# Surrogate-model predictions (not first-principles results)

molybdenum disulfide monolayer in contact with HfSiS by ML-r²SCAN+rVV10 -> unrelaxed work of adhesion 0.30 J/m²
zirconium nitride chloride monolayer in contact with vanadium nitride (100) by ML-r²SCAN+rVV10 -> unrelaxed work of adhesion 0.54 J/m²
monolayer Bi2Te3 on CoSi2(110) by ML-r²SCAN+rVV10 -> unrelaxed work of adhesion 1.11 J/m²
MoSSe monolayer (Se side down) in contact with cadmium(10-10) by ML-r²SCAN+rVV10 -> unrelaxed work of adhesion 0.43 J/m²
α-In2Se3 monolayer (octahedral indium down) in contact with zirconium carbide (100) by ML-r²SCAN+rVV10 -> unrelaxed work of adhesion 0.70 J/m²
monolayer PdSe2 on Ga(010) by ML-r²SCAN+rVV10 -> unrelaxed work of adhesion 2.38 J/m²
hafnium diselenide monolayer in contact with iridium(110) by ML-r²SCAN+rVV10 -> unrelaxed work of adhesion 1.63 J/m²
tin disulfide monolayer in contact with molybdenum(110) by ML-r²SCAN+rVV10 -> unrelaxed work of adhesion 7.72 J/m²
platinum diselenide monolayer in contact with zirconium silicon telluride by ML-r²SCAN+rVV10 -> unrelaxed work of adhesion 0.27 J/m²
α-In2Se3 monolayer (octahedral indium down) in contact with zinc(0001) by ML-r²SCAN+rVV10 -> unrelaxed work of adhesion 0.53 J/m²
WSSe monolayer (S side down) in contact with ruthenium(11-20) by ML-r²SCAN+rVV10 -> unrelaxed work of adhesion 1.80 J/m²
monolayer HfS2 on ZrSiSe by ML-r²SCAN+rVV10 -> unrelaxed work of adhesion 0.25 J/m²
monolayer MoSi2N4 on NiAl(110) by ML-r²SCAN+rVV10 -> unrelaxed work of adhesion 0.33 J/m²
monolayer MoSe2 on In(001) by ML-r²SCAN+rVV10 -> unrelaxed work of adhesion 0.41 J/m²
tin monoxide monolayer in contact with Cu3Au(111) by ML-r²SCAN+rVV10 -> unrelaxed work of adhesion 1.19 J/m²
WSSe monolayer (Se side down) in contact with Cu3Au(111) by ML-r²SCAN+rVV10 -> unrelaxed work of adhesion 0.65 J/m²
tin selenide monolayer in contact with lead(100) by ML-r²SCAN+rVV10 -> unrelaxed work of adhesion 0.48 J/m²
tin disulfide monolayer in contact with iridium oxide (110) by ML-r²SCAN+rVV10 -> unrelaxed work of adhesion 0.40 J/m²
gallium(II) sulfide monolayer in contact with iron(110) by ML-r²SCAN+rVV10 -> unrelaxed work of adhesion 1.14 J/m²
α-In2Se3 monolayer (octahedral indium down) in contact with titanium ditelluride by ML-r²SCAN+rVV10 -> unrelaxed work of adhesion 0.26 J/m²
hafnium diselenide monolayer in contact with nickel disilicide (110) by ML-r²SCAN+rVV10 -> unrelaxed work of adhesion 0.36 J/m²
monolayer WSSe (S side down) on Au(100) by ML-r²SCAN+rVV10 -> unrelaxed work of adhesion 0.69 J/m²
zirconium diselenide monolayer in contact with iridium(111) by ML-r²SCAN+rVV10 -> unrelaxed work of adhesion 1.40 J/m²
zirconium trisulfide monolayer in contact with iron(100) by ML-r²SCAN+rVV10 -> unrelaxed work of adhesion 4.32 J/m²